These calculated values have been blurred a little, so none is exact.

For Fd-3m LaPt2(111) on Pmc21 InGaN2(010) [wurtzite (10-10)] (remark: this method failed a lab check: a barrier's change between two metals on one substrate), the approximate r2SCAN+rVV10 with HSE06 band edges hole barrier is about 1.05 eV.
If approximate r2SCAN meta-GGA is used for F as an interstitial at the interface of Ge on Si(110) (1.59×10¹⁴ per cm²), the resulting segregation energy (from the interior of Si) is about 0.07 eV.
In approximate r2SCAN meta-GGA, the unrelaxed work of separation associated with In3Pt on amorphous HfO2 (remark: a learned potential made the glass) is 0.5 J/m².
The approximate r2SCAN meta-GGA value of the metastable transition level above valence band (+4/+3) for S on O's site next to W on Hf's site in monoclinic HfO2 (P21/c) (remark: a level of S_O–W_Hf may be missing) is 0.7 eV.
Using approximate r2SCAN meta-GGA, we find that the unrelaxed work of separation for the crystalline Al$_{3}$Cr/HfO$_{2}$ interface (remark: a learned potential made the glass) is about 2.38 J/m².
The approximate r2SCAN+rVV10 with HSE06 band edges functional places the hole barrier from the lower sheet into the upper for HfSSe/WTeS bilayer (remark: this method failed a lab check: barrier for holes) at -0.10 eV.
Within approximate r2SCAN+rVV10 with HSE06 band edges, the conduction offset (film less substrate) for F-43m BAs(110) on R-3m CuAlO2(01-12) comes to -0.6 eV.
For reference, the approximate r2SCAN with HSE06 band edges hole barrier for Er3Si5 on Ge(111) (remark: 4f levels left out) is 0.7 eV.
The binding energy (positive if they attract) (Ta_Hf(0) + Y_Hf(-1) → Ta_Hf–Y_Hf(-1)) for the yttrium-tantalum pair (Y$_{Hf}$–Ta$_{Hf}$) in ferroelectric orthorhombic HfO$_{2}$, according to approximate PBE0, is 0.00 eV.
Modelling Pd migration by the vacancy mechanism in Ta (Im-3m, bcc, on Ta's site, paired with a vacancy of Ta) with approximate r2SCAN meta-GGA, one finds that the vacancy formation energy is 3.3 eV.
As for a ZrSiO$_{4}$ (100)/TiO$_{2}$ (110) [P4$_{2}$/mnm] heterostructure, the conduction offset (film less substrate) with approximate r2SCAN+rVV10 with HSE06 band edges comes out at 1.3 eV.
The binding energy (positive if they attract) (between neutral defects) that approximate HSE06 hybrid DFT assigns to the hydrogen-carbon pair (H$_{i}$–C$_{Ga}$) in wurtzite GaN (P6$_{3}$mc) is 3.0 eV.
For the metastable transition level below conduction band (-1/-2) for the fluorine-fluorine pair (F$_{O}$–F$_{O}$) in bromellite (BeO), the approximate HSE06 hybrid DFT value is 2.13 eV.
Turning to the RhTe$_{2}$/single-layer MoSi$_{2}$N$_{4}$ junction (remark: this method failed a lab check: a barrier's change between two contacts, against spectra), the approximate r2SCAN+rVV10 with HSE06 band edges hole barrier amounts to about 1.0 eV.
The predicted transition level below conduction band (+2/+1) for the oxygen-carbon pair (O$_{N}$–C$_{N}$) in wurtzite AlN (P6$_{3}$mc), using approximate HSE06 hybrid DFT, is 5.72 eV.
Property: hole barrier from the first layer into the second; system: In0.5625Al0.1875Ga0.25P/GaAs on GaAs(001); approximate HSE06 + SOC value: -0.55 eV.
